- monoclinic Zr<sub>2</sub>Al<sub>2</sub>MnS<sub>6</sub> [P2<sub>1</sub>, No. 4]: ML-DFT-r2SCAN modulus of rigidity 35.6 GPa
- MgAgAu4Al2 [R-3m]: ML-DFT-r2SCAN modulus of rigidity 25.3 GPa
- tetragonal Ru<sub>2</sub>LaSb<sub>2</sub> [P4/nmm, No. 129]: ML-DFT-r2SCAN modulus of rigidity 43.8 GPa
- trigonal MnCa<sub>3</sub>Ge<sub>2</sub>O<sub>8</sub> [P-3m1, No. 164]: ML-r²SCAN+U modulus of rigidity 46.6 GPa
- orthorhombic Pd<sub>4</sub>SmO<sub>3</sub>F<sub>5</sub> [Pmc2<sub>1</sub>, No. 26]: ML-DFT-r2SCAN modulus of rigidity 30.3 GPa
- orthorhombic V<sub>2</sub>BaO<sub>5</sub> [Pmmn, No. 59]: ML-r²SCAN+U modulus of rigidity 39.4 GPa
- Zr2SiSe2S4O18 [C2]: ML-DFT-r2SCAN modulus of rigidity 24.7 GPa
- Ca2Pd2Ga3 [C2/m]: ML-DFT-r2SCAN modulus of rigidity 35.6 GPa
- tetragonal GaCrSc<sub>2</sub> [P4/mmm, No. 123]: ML-DFT-r2SCAN modulus of rigidity 47.9 GPa
- Al8V5HgB5 [C2]: ML-DFT (LDA) modulus of rigidity 103 GPa
- Hg2ZnO [R-3m]: ML-DFT-r2SCAN modulus of rigidity 12.0 GPa
- BiS2 [P21/c]: ML-DFT-r2SCAN modulus of rigidity 19.1 GPa
- monoclinic BiAuNaK [P2<sub>1</sub>/m, No. 11]: ML-r²SCAN+rVV10 modulus of rigidity 10.4 GPa
- monoclinic Sn<sub>2</sub>Pt<sub>2</sub>TaY [P2<sub>1</sub>, No. 4]: ML-DFT-r2SCAN modulus of rigidity 63 GPa
- orthorhombic RuIr<sub>3</sub>Ag<sub>3</sub>Lu<sub>2</sub>K<sub>9</sub> [Pmma, No. 51]: ML-DFT-r2SCAN modulus of rigidity 8.5 GPa
- orthorhombic La<sub>4</sub>As<sub>2</sub>Te<sub>3</sub> [Immm, No. 71]: ML-DFT-r2SCAN modulus of rigidity 25.2 GPa